Machine-learning estimates, not calculations

P63/mmc Hf2S(0001) on P6/mmm SrAg5(10-10) by ML-r2SCAN+rVV10 => ideal work of separation (W_sep) 2.67 J/m2
monoclinic HfTe3(001)/tetragonal TiAl(001) interface by ML-r2SCAN+rVV10 => ideal work of separation (W_sep) 2.92 J/m2
Ru(0001) on Ta-ended 211 MAX-type Ta2AlC(0001) by ML-r2SCAN+rVV10 (remark: this method has passed no lab check, and failed one on pairs that react) => separation work 5.97 J/m2
I4/mcm Ta2Ni(110) on Pnnm RuP2(010) by ML-r2SCAN+rVV10 (remark: this method failed a lab check: work of separation) => ideal work of separation (W_sep) 4.69 J/m2
orthorhombic MoP2(010)/monoclinic HgCdO2(100) interface by ML-r2SCAN+rVV10 (remark: this method failed a lab check: work of separation) => ideal work of separation (W_sep) 1.55 J/m2
cubic TmAu(100)/tetragonal NbPd3(112) interface by ML-r2SCAN+rVV10 => ideal work of separation (W_sep) 3.38 J/m2
hexagonal AuSn(10-11)/trigonal Ti3O(0001) interface by ML-r2SCAN+rVV10 => ideal work of separation (W_sep) 3.24 J/m2
Sr(111) on VB(101) (CrB structure) by ML-r2SCAN+rVV10 (remark: this method has passed no lab check, and failed one on pairs that react) => separation work 2.13 J/m2
tetragonal MnPd(101)/orthorhombic Ru5Si3(110) interface by ML-r2SCAN+rVV10 => ideal work of separation (W_sep) 4.01 J/m2
orthorhombic BaPd(010)/cubic NaBr(110) interface by ML-r2SCAN+rVV10 (remark: this method failed a lab check: work of separation) => ideal work of separation (W_sep) 0.35 J/m2
α-Tl(0001)/monoclinic ZnSiO3(100) interface by ML-r2SCAN+rVV10 (remark: this method failed a lab check: work of separation) => ideal work of separation (W_sep) 0.95 J/m2
antifluorite K2Te(110)/tetragonal AlInAs2(100) [zincblende (110)] interface by ML-r2SCAN+rVV10 => ideal work of separation (W_sep) 0.59 J/m2
cubic Nb3Sn(110)/cubic TbHg(110) interface by ML-r2SCAN+rVV10 => ideal work of separation (W_sep) 3.09 J/m2
trigonal Zr5Te6(10-11)/L12 ThRh3(110) interface by ML-r2SCAN+rVV10 => ideal work of separation (W_sep) 2.96 J/m2
delafossite PtCoO2(01-12)/monoclinic NdSe2(100) interface by ML-r2SCAN+rVV10 (remark: this method failed a lab check: work of separation) => ideal work of separation (W_sep) 1.3 J/m2
I4/mcm Hf2Ge(101) on P-3m1 ZrS2(0001) by ML-r2SCAN+rVV10 (remark: this method failed a lab check: work of separation) => ideal work of separation (W_sep) 1.24 J/m2
cubic FeCo(110)/rhombohedral NaInSe2(10-11) interface by ML-r2SCAN+rVV10 (remark: this method failed a lab check: work of separation) => ideal work of separation (W_sep) 1.69 J/m2
hexagonal TaB2(0001)/body-centered cubic W(100) interface by ML-r2SCAN+rVV10 => ideal work of separation (W_sep) 5.81 J/m2
Cmc21 BaZnF4(010) on R-3m RbSmS2(10-14) by ML-r2SCAN+rVV10 => ideal work of separation (W_sep) 0.62 J/m2
hexagonal YGa2(0001)/cubic ZnSe(111)A interface by ML-r2SCAN+rVV10 (remark: this method failed a lab check: work of separation) => ideal work of separation (W_sep) 2.01 J/m2
cubic Li2AgSb(110)/cubic Li2Se(110) interface by ML-r2SCAN+rVV10 => ideal work of separation (W_sep) 0.5 J/m2
Ir(111) on TaN(110) (rock salt type) by ML-r2SCAN+rVV10 (remark: this method has passed no lab check, and failed one on pairs that react) => separation work 4.54 J/m2
3C-Ag(111)/rhombohedral CuGaO2(11-20) interface by ML-r2SCAN+rVV10 (remark: this method failed a lab check: work of separation) => ideal work of separation (W_sep) 1.24 J/m2
Be(0001) on B-type pentoxide-type Ta2O5(110) by ML-r2SCAN+rVV10 (remark: this method failed a lab check: a work of adhesion's change between two substrates) => separation work 1.07 J/m2